| Crystal | Symmetry | Theory | Remark | top zone-centre optical mode [cm⁻¹] |
|---|---|---|---|---|
| rhombohedral Bi2GeS4 | R-3m, no. 166 | ML-r2SCAN+rVV10 | without LO-TO splitting | 276 |
| tetragonal CdCu2O4 | I41/a, no. 88 | ML-r²SCAN | without LO-TO splitting | 687 |
| Cs3ReO5 | P-421m | ML-r2SCAN0 | without LO-TO splitting | 940 |
| tetragonal CaNiTi2Ge2 | I-42d, no. 122 | ML-r²SCAN | without LO-TO splitting | 299 |
| monoclinic Rb2SbB3O8 | P21/c, no. 14 | ML-r²SCAN | without LO-TO splitting | 1425 |
| Heusler PbMnRh2 | - | ML-r²SCAN | without LO-TO splitting | 193 |
| monoclinic Mo3Se3S2O18 | C2, no. 5 | ML-r²SCAN | without LO-TO splitting | 1204 |
| AgPb2I5 | P3 | ML-r2SCAN+rVV10 | without LO-TO splitting | 129 |
| orthorhombic MoLa3O7 | Pmn21, no. 31 | ML-r2SCAN+U | without LO-TO splitting | 764 |
| Sr4HfMo2O12 | R-3 | ML-r²SCAN | without LO-TO splitting | 871 |
| triclinic AuTb3O6 | P-1, no. 2 | ML-r2SCANh | without LO-TO splitting | 664 |
| orthorhombic Rh2NbYSb2 | Pmn21, no. 31 | ML-r²SCAN | without LO-TO splitting | 241 |
| orthorhombic TlBO3 | Pnma, no. 62 | ML-HSE06 | without LO-TO splitting | 1319 |
| Mg4Te3Se | Pmc21 | ML-r2SCANh | without LO-TO splitting | 294 |
| monoclinic MgAs3 | C2/m, no. 12 | ML-r2SCAN+rVV10 | without LO-TO splitting | 297 |
| rhombohedral ZnCs4P2 | R-3m, no. 166 | ML-r2SCAN+rVV10 | without LO-TO splitting | 412 |
| monoclinic CaTiSi4NiGeO14 | C2/m, no. 12 | ML-r²SCAN | without LO-TO splitting | 1101 |
| Nb6RhSb | Pm-3 | ML-r²SCAN | without LO-TO splitting | 260 |
| Na3TbYB5O12 | P1 | ML-r²SCAN | without LO-TO splitting | 1479 |
| tetragonal Cu4HfDyO8 | I41/a, no. 88 | ML-r²SCAN | without LO-TO splitting | 678 |
| Ag2B2SeTe3 | C2 | ML-r²SCAN | without LO-TO splitting | 567 |
| monoclinic Mo3Rh2O12 | C2/c, no. 15 | ML-r2SCAN+U | without LO-TO splitting | 950 |
| orthorhombic Sc6Hf9Si5C8 | Pmm2, no. 25 | ML-r²SCAN | without LO-TO splitting | 670 |
| monoclinic Ti2SrLa2CaO9 | P21/c, no. 14 | ML-HSE06 | without LO-TO splitting | 785 |
| monoclinic Cu26CrLuO17 | Pm, no. 6 | ML-r²SCAN | without LO-TO splitting | 702 |
| tetragonal NbNaO3 | I41, no. 80 | ML-HSE06 | without LO-TO splitting | 909 |
| Li3Mn(CO3)(AsO4) | P21/m | ML-r2SCAN+U | without LO-TO splitting | 1502 |
| rhombohedral Mn12BaB6 | R-3m, no. 166 | ML-r²SCAN | without LO-TO splitting | 599 |
| BaCoGe | Pnma | ML-r²SCAN | without LO-TO splitting | 263 |
| triclinic CrMn2GeO6 | P1, no. 1 | ML-r2SCAN+U | without LO-TO splitting | 682 |
| cubic VYBa2O6 | Fm-3m, no. 225 | ML-r²SCAN | without LO-TO splitting | 765 |
| cubic U2BaN4 | Fd-3m, no. 227 | ML-r²SCAN | without LO-TO splitting | 680 |